Surrogate-model predictions

formula & method & remark & work of separation W$_{sep}$ [J/m2] \\
\hline
bcc W(111)/cubic La(111) & ML-r2SCAN+rVV10 & - & 3.63 \\
Fm-3m Pd(100) on P4/mmm BaNb4O6(001) & ML-r2SCAN+rVV10 & - & 1.97 \\
Er$_{2}$O$_{2}$Se(0001)/BaCu$_{4}$S$_{3}$(010) & ML-r2SCAN+rVV10 & - & 0.47 \\
TaN(10$\bar{1}$0) (P$\bar{6}$m2)/Cu$_{2}$ZnSiTe$_{4}$(110) & ML-r2SCAN+rVV10 & this method failed a lab check: work of separation & 0.68 \\
Ta$_{2}$Te$_{3}$(20$\bar{1}$)/Cr$_{3}$C(010) & ML-r2SCAN+rVV10 & - & 2.08 \\
Ho(10$\bar{1}$0)/PtSi(011) & ML-r2SCAN+rVV10 & - & 3.89 \\
Ar(100)/InSe(0001) (P6$_{3}$/mmc) & ML-r2SCAN+rVV10 & - & 0.12 \\
Hf(0001)/ZnTiO$_{3}$(10$\bar{1}$4) & ML-r2SCAN+rVV10 & this method failed a lab check: a work of adhesion's change between two substrates & 2.86 \\
Mn$_{2}$Au(001)/Ba$_{3}$SiO$_{5}$(001) & ML-r2SCAN+rVV10 & this method failed a lab check: work of separation & 0.93 \\
TiSi(210)/Pt$_{2}$Ge(10$\bar{1}$0) & ML-r2SCAN+rVV10 & - & 3.27 \\
Ti$_{4}$O$_{5}$(100)/Dy(10$\bar{1}$0) & ML-r2SCAN+rVV10 & - & 2.79 \\
PrPt$_{2}$(110)/W$_{5}$Si$_{3}$(110) & ML-r2SCAN+rVV10 & - & 3.66 \\
Nb$_{3}$S$_{4}$(11$\bar{2}$0)/PtTe(0001) & ML-r2SCAN+rVV10 & - & 0.39 \\
Nb$_{3}$Pt(111)/Ni$_{3}$P(110) & ML-r2SCAN+rVV10 & - & 3.94 \\
InSe(0001) (P6$_{3}$/mmc)/RuAl$_{2}$(001) & ML-r2SCAN+rVV10 & - & 0.62 \\
BaBr$_{2}$(100)/TaON(100) & ML-r2SCAN+rVV10 & - & 0.95 \\
CuSe$_{2}$(010)/Ti$_{5}$Te$_{4}$(100) & ML-r2SCAN+rVV10 & - & 1.05 \\
Fm-3m HgPo(110) on C2/m Zn2V2O7(110) & ML-r2SCAN+rVV10 & this method failed a lab check: work of separation & 0.39 \\
film of iron (110) on rubidium hexachloroplatinate (111) & ML-r2SCAN+rVV10 & this method failed a lab check: work of separation & 1.06 \\
fcc Co(111)/c-BN(111)A & ML-r2SCAN+rVV10 & this method failed a lab check: work of separation & 3.77 \\
Pm-3n Nb3Sn(111) on R-3m PdCoO2(0001) & ML-r2SCAN+rVV10 & - & 5.03 \\
Nb$_{2}$Se$_{3}$(10$\bar{1}$)/TaO$_{2}$(110) & ML-r2SCAN+rVV10 & - & 0.57 \\
R-3m AgScO2(0001) on P63/mmc MgMoN2(0001) & ML-r2SCAN+rVV10 & - & 3.01 \\
P63/mmc Sr(0001) on C2/m In2Ge2O7(010) & ML-r2SCAN+rVV10 & this method failed a lab check: work of separation & 2.93 \\